# Surrogate-model predictions for materials that may not exist (not first-principles results)

[ML-r²SCAN+rVV10] amorphous Hf40La24Zr22Mg14 oxynitride with 80% N (remark: a learned potential made the glass): formation energy per atom = -2.03 eV per atom
[ML-r²SCAN+rVV10] amorphous aluminum tantalum boron silicon oxide (Al0.6Ta0.18B0.13Si0.09O1.725) (remark: a learned potential made the glass): formation energy per atom = -3.05 eV per atom
[ML-r²SCAN+rVV10] amorphous aluminum gallium silicon oxide (Al0.41Ga0.38Si0.21O1.605) (remark: a learned potential made the glass): formation energy per atom = -2.68 eV per atom
[ML-r²SCAN] amorphous Ti50Lu42Zn8 (remark: a learned potential made the glass): formation energy per atom = 0.06 eV per atom
[ML-r²SCAN+rVV10] amorphous yttrium zirconium tantalum oxide (Y0.57Zr0.27Ta0.16O1.795) (remark: a learned potential made the glass): formation energy per atom = -3.69 eV per atom
[ML-r²SCAN+rVV10] amorphous Si39P33Na14Zr14 oxide (remark: a learned potential made the glass): formation energy per atom = -2.82 eV per atom
[ML-r²SCAN+rVV10] amorphous silicon phosphorus sodium tin oxide (Si0.61P0.24Na0.11Sn0.04O1.955) (remark: a learned potential made the glass): formation energy per atom = -2.69 eV per atom
[ML-r²SCAN] amorphous Fe77B12Cr6Zr5 (remark: a learned potential made the glass): formation energy per atom = 0.10 eV per atom
[ML-r²SCAN+rVV10] amorphous Hf48La22Ti19Y11 oxide (remark: a learned potential made the glass): formation energy per atom = -3.71 eV per atom
[ML-r²SCAN+rVV10] a-HfZrAlON (19.4 at.% Hf, 10.3 at.% Zr, 9.9 at.% Al, 33.3 at.% O and 27.2 at.% N) (remark: a learned potential made the glass): formation energy per atom = -2.66 eV per atom
[ML-r²SCAN+rVV10] amorphous silicon boron yttrium aluminum oxide (Si0.58B0.17Y0.13Al0.12O1.79) (remark: a learned potential made the glass): formation energy per atom = -3.03 eV per atom
[ML-r²SCAN+rVV10] amorphous Si52C21N27 at 2.745 g/cm³ (remark: a learned potential made the glass): formation energy per atom = -0.34 eV per atom